Surrogate-model predictions

When a P–Cu defect pair (P_O–Cu_i) in monoclinic hafnia (space group P21/c) is calculated with ML-estimated DFT-HSE06 (remark: shallow levels aren't counted), the (−2/0) transition level above the valence band is 5.07 eV. We ran ML-predicted DFT-HSE06 on an Au–Sb defect pair (Au_Si–Sb_C) in 4H-silicon carbide and found that its binding energy for Au_Si⁺¹ + Sb_C⁺¹ ⇌ (Au_Si-Sb_C)⁺² (isolated defects minus complex) is 1.24 eV.